Rough figures, taken from calculations and perturbed at random

We ran approximate HSE06 on substitutional aluminum on the silicon sublattice next to a Na_i interstitial in low quartz (SiO2) and found that its energy of the +1/0 transition above the valence band top is 0.82 eV.